According to ML-r2SCAN meta-GGA, YTi₅ZnIn₅Ru (R3̄m) has a plasma frequency ω_p of 1.78 eV. According to ML-r2SCAN meta-GGA, LaMgZnIn₂ (I4̄m2) has a plasma frequency ω_p of 4.03 eV. According to ML-r2SCAN meta-GGA, La3Ga2SnSi (Imm2) has a plasma frequency ω_p of 2.47 eV. According to ML-r2SCAN meta-GGA, La₃AuLi₃ (Imm2) has a plasma frequency ω_p of 2.43 eV. At the ML-r2SCAN meta-GGA level, CaMgGe (P4/nmm) shows a plasma frequency ω_p of 0.79 eV. At the ML-r2SCAN meta-GGA level, Fe3Ag2Au3 (P-1) shows a plasma frequency ω_p of 5.22 eV. At the ML-r2SCAN meta-GGA level, Sr2Ag3In4Au (P21) shows a plasma frequency ω_p of 4.72 eV. According to ML-r²SCAN, from the Fermi surface, Ge₃Bi₄As₉Pb₈ (I4mm) has an average plasma frequency of 3.22 eV. At the ML-r2SCAN meta-GGA level, GdRu (Pm3̄m) shows a plasma frequency ω_p of 6.19 eV. At the ML-r²SCAN+rVV10 level, SrPrNa₂Sb₂ (P3̄m1) shows a plasma frequency ω_p of 2.42 eV. According to ML-r2SCAN meta-GGA, Sr₂Mg₂Zn₃ (C2/m) has a plasma frequency ω_p of 4.24 eV. According to ML-r2SCAN meta-GGA, GaNiP (P63/mmc) has a plasma frequency ω_p of 5.74 eV. At the ML-r²SCAN+rVV10 level, Rb₃Ag₂RhBr₉ (P3̄m1) shows a plasma frequency ω_p of 1.62 eV. According to ML-r²SCAN, from the Fermi surface, Y₃Ta₃N₂ (P31m) has an average plasma frequency of 2.57 eV. At the ML-r2SCAN meta-GGA level, MgTaNi₂ (P4/mmm) shows a plasma frequency ω_p of 5.31 eV. At the ML-r²SCAN+rVV10 level, Na₃LiNpU₃Se₈ (C2) shows a plasma frequency ω_p of 0.41 eV. At the ML-r2SCAN meta-GGA level, Fe₂TiH (Fm3̄m) shows a plasma frequency ω_p of 4.47 eV. At the ML-r2SCAN meta-GGA level, Ca₂Cr₆Fe₃C₂N₄ (Cm) shows a plasma frequency ω_p of 1.40 eV. At the ML-r2SCAN meta-GGA level, Zr7Ge4 (Imm2) shows a plasma frequency ω_p of 2.47 eV. According to ML-r2SCAN meta-GGA, MoCr2MnAl2 (P4mm) has a plasma frequency ω_p of 2.27 eV. According to ML-r2SCAN meta-GGA, ZrNiZn₁₁ (C2/m) has a plasma frequency ω_p of 4.66 eV. At the ML-r2SCAN meta-GGA level, Sr₂GdY₈AlO₂ (Cmcm) shows a plasma frequency ω_p of 1.60 eV. According to ML-r2SCAN meta-GGA, SrZnIn₆ (P4/mmm) has a plasma frequency ω_p of 4.92 eV. According to ML-r2SCAN meta-GGA, Y₆Al₂₇Cu (P1̄) has a plasma frequency ω_p of 3.63 eV. According to ML-r2SCAN meta-GGA, Sr₂LaSi₄ (Immm) has a plasma frequency ω_p of 3.12 eV. According to ML-r2SCAN meta-GGA, RhIn₆Zn₂ (C2/m) has a plasma frequency ω_p of 5.44 eV. At the ML-r2SCAN meta-GGA level, V4GeSiC2 (P-6m2) shows a plasma frequency ω_p of 3.93 eV. According to ML-r2SCAN meta-GGA, V₂MnRuN (Amm2) has a plasma frequency ω_p of 2.85 eV. According to ML-r²SCAN+rVV10, Ba₂MgSe₄ (C222) has a plasma frequency ω_p of 3.04 eV. At the ML-r²SCAN+rVV10 level, Ce12Bi4Te3P2Se3 (P4mm) shows a plasma frequency ω_p of 1.49 eV. According to ML-r²SCAN, from the Fermi surface, Sr₂AuO₃ (Immm) has an average plasma frequency of 3.21 eV. According to ML-r2SCAN meta-GGA, BiSc2Te2 (P-31c) has a plasma frequency ω_p of 3.03 eV.